Estimates for ideal, clean interfaces

* PtCoO₂(112̄0) on a MgAg(100) substrate: ML-r2SCAN+rVV10 interface separation energy 2.98 J/m^2
* Pnma SrRuO3(010) on I-42m Cu2ZnGeSe4(001): ML-r2SCAN+rVV10 (remark: this method failed a lab check: work of separation) interface separation energy 1.3 J/m^2
* Ru₅Si₃(110) on a ZrRh₃(110) substrate: ML-r2SCAN+rVV10 interface separation energy 5.05 J/m^2
* PdSb₂(100) on a PtSn(101̄1) substrate: ML-r2SCAN+rVV10 interface separation energy 1.81 J/m^2
* ThN(111) on a Nb₂C(201) substrate: ML-r2SCAN+rVV10 interface separation energy 3.39 J/m^2
* Ca(001) on top of MgSiN₂(100): ML-r2SCAN+rVV10 (remark: this method failed its lab check) work of interfacial separation per unit area 1.77 J/m^2
* Nb₃Al₂C(100) on a Mo₃Al₂C(100) substrate: ML-r2SCAN+rVV10 interface separation energy 5.23 J/m^2
* TaS₃(101̄) on a SmRh(110) substrate: ML-r2SCAN+rVV10 interface separation energy 2.02 J/m^2